Machine-learning estimates.

CdAg2SiSe3S in Cm was studied in ML-r²SCAN+rVV10 and r²SCAN, where its maximum k_t² equals 1.43 %. Within ML-r²SCAN + SOC, Ge2Hf7O16 in R-3 is found to have a linear-in-k valence-band spin-splitting parameter of 0.0000 eV Å. Within ML-DFT (r2SCAN), Cr8InZn3S16 in R3m (at 300 K) is found to have an upper cut-off frequency enclosing 90% of the integrated spectral thermal conductivity κ(ω) of 137 1/cm. BiAuTe in P3m1 was studied in ML-r²SCAN+rVV10, where its perceptual lightness L* equals 93.2. IrErGe in Pnma was studied in ML-DFT (r2SCAN), where its absorptance averaged over the solar spectrum in the opaque limit equals 52.8 %. CsRbTe5 in Cm was studied in ML-r²SCAN+rVV10, where its density equals 5.07 g cm⁻³. Within ML-DFT (r2SCAN), ZnAu6Ag2 in P42/mnm is found to have an interband contribution to ε2 at 2 eV of 2.75. a LaNi2 (111)/CaCd2Sb2 (0001) stack was studied in ML-r²SCAN+rVV10, where its shortest interatomic distance across the interface equals 2.58 Å.